ML-DFT (r2SCAN) gives the a-SiO2/a-HfO2 heterostructure with a ternary oxide interlayer of 75 cation% In and 25 cation% Ag (remark: a learned potential made the glass; this method failed a lab check; the HfO2 is largely crystalline) a change in threshold voltage of -0.48 V.
ML-DFT (r2SCAN) gives amorphous SiO2/HfO2 with an oxide layer of Tl (remark: a learned potential made the glass; this method failed a lab check; the HfO2 is largely crystalline) a change in threshold voltage of -1.16 V.
ML-DFT (r2SCAN) predicts that the a-SiO2/a-HfO2 heterostructure with a ternary oxide interlayer of 75 cation% W and 25 cation% Rb (remark: a learned potential made the glass; this method failed a lab check; the HfO2 is largely crystalline) has a change in threshold voltage of -0.88 V.
ML-DFT (r2SCAN) predicts that amorphous SiO2/HfO2 with an oxide layer of 75% Sr and 25% Ba (remark: a learned potential made the glass; this method failed a lab check; the HfO2 is largely crystalline) has a change in threshold voltage of -1.23 V.